1. C<sub>5</sub>H<sub>7</sub>N<sub>3</sub>O<sub>2</sub>S (#14), neutral O monovacancy, O-rich: ML-r²SCAN+rVV10 formation energy 2.40 eV
2. K<sub>12</sub>Na<sub>3</sub>Np<sub>8</sub>TlS<sub>36</sub> (#164): ML-r2SCAN meta-GGA hole mass 4.6 m_e
3. La<sub>4</sub>Co<sub>2</sub>Ni<sub>5</sub> (#26): ML-r2SCAN meta-GGA bulk modulus 75 GPa
4. Y<sub>4</sub>SiTe<sub>3</sub> (#139): ML-r2SCAN meta-GGA bulk modulus 64 GPa
5. In<sub>4</sub>Te<sub>3</sub>O<sub>3</sub> (#26), neutral In monovacancy, In-rich: ML-r²SCAN+rVV10 formation energy 2.79 eV
6. CaScCF (#129): ML-r2SCAN meta-GGA electronic permittivity by r2SCAN 7.80
7. Si2Se3S (Cm), Al on Si's site: ML-HSE06 hybrid DFT (remark: further charges may be stable) transition level above valence band (0/-1) 0.68 eV
8. ordered CdTe<sub>0.2</sub>Se<sub>0.8</sub> (#119): ML-r²SCANh static dielectric constant 9.7
9. K<sub>2</sub>Se(110) grown on K<sub>2</sub>Pt(111): ML-r²SCAN+rVV10 with HSE06 band edges valence offset (film less substrate) -0.81 eV
10. Cu<sub>6</sub>B<sub>12</sub>O<sub>25</sub> (#5): ML-r²SCAN+U mean electron effective mass 11.5 m_e
11. La<sub>2</sub>Ti<sub>4</sub>O<sub>11</sub> (#15), native La interstitial: ML-HSE06 hybrid DFT (remark: further charges may be stable) transition level above valence band (+1/0) 4.31 eV
12. CaZn<sub>15</sub>S<sub>16</sub> (#6): ML-r2SCAN meta-GGA static dielectric constant 8.8
13. La2AgInTe5 (Cmc21), interstitial H: ML-r²SCAN+rVV10 with HSE06 band edges (remark: further charges may be stable) transition level above valence band (0/-1) 0.74 eV
14. C<sub>18</sub>H<sub>17</sub>IO<sub>3</sub> (#4): ML-r²SCAN+rVV10 formation energy -0.12 eV/atom
15. Os(0001) on TiO2-ended SrTiO3(001) (cubic perovskite structure): ML-r²SCAN+rVV10 with HSE06 band edges electron barrier 0.44 eV
16. YGG (Y<sub>3</sub>Ga<sub>5</sub>O<sub>12</sub>), Mg at an interstitial site: an ML model of the study of a defect (r²SCAN, against HSE06's band edges, with one trapped carrier's self-interaction removed) (remark: further charges may be stable) defect's formation energy in mid-gap, under the growth that favours it 1.65 eV
17. Li<sub>2</sub>YSn<sub>2</sub>F<sub>13</sub> (#164): ML-r2SCAN meta-GGA electronic permittivity 2.09
18. MgSi<sub>4</sub> (#62), Mg hopping between interstitial positions, path: the easiest: ML-r²SCAN on a learned potential's paths migration barrier 0.19 eV
19. SrBi<sub>2</sub>O<sub>6</sub> (#162): ML-HSE06 hybrid DFT electronic permittivity 3.81
20. CaMg<sub>4</sub>V<sub>3</sub> (#123): ML-r2SCAN meta-GGA formation energy 0.13 eV/atom
21. Ba<sub>5</sub>Nb<sub>2</sub>O<sub>10</sub> (#5): ML-HSE06 hybrid DFT estimated band gap 4.29 eV
22. ZrNbZn4 (F-43m): ML-r2SCAN meta-GGA plasma frequency 3.18 eV
23. junction between CdSe and Hg<sub>0.4375</sub>Zn<sub>0.5625</sub>S<sub>0.125</sub>Te<sub>0.875</sub>, (110) orientation, at the in-plane lattice constant of GaSb: ML-HSE06 with spin–orbit coupling (remark: this method failed a lab check) electron barrier from the first layer into the second 0.34 eV
24. ScTiRh<sub>2</sub> (#123), (001) facet: ML-DFT (PBEsol) work function 2.56 eV
25. BiUS4 (P2/m): ML-r²SCAN and r²SCAN+rVV10 static dielectric constant 22.4
26. interface between crystalline Ti<sub>3</sub>CoC<sub>4</sub> and a-HfO<sub>2</sub>: ML-r2SCAN meta-GGA (remark: a learned potential made the glass) unrelaxed work of separation 1.74 J/m²
27. a-Se-Ge-Si-Ga (25 at.% Ge, 21 at.% Si and 6 at.% Ga, balance Se): ML-HSE06 hybrid DFT (remark: a learned potential made the glass) estimated gap without tail states 1.99 eV
28. La<sub>4</sub>Sc<sub>6</sub>Sn<sub>5</sub>Te<sub>20</sub> (#81): ML-r²SCAN+rVV10 formation energy -1.20 eV/atom
29. CaSnO<sub>3</sub> (#74): ML-r2SCAN meta-GGA formation energy -2.47 eV/atom
30. La3Ru4F2 (C2/m): ML-r2SCAN meta-GGA plasma frequency 2.42 eV
31. AgCd<sub>2</sub>InS<sub>4</sub> (#31), (110) facet: ML-r2SCAN meta-GGA surface energy 0.35 J/m2
32. a-Sc<sub>0.8</sub>Ga<sub>0.2</sub>O<sub>1.5</sub> on GaN: ML-r²SCAN with hybrid band edges (remark: a learned potential made the glass; this method failed a lab check) electron barrier 1.60 eV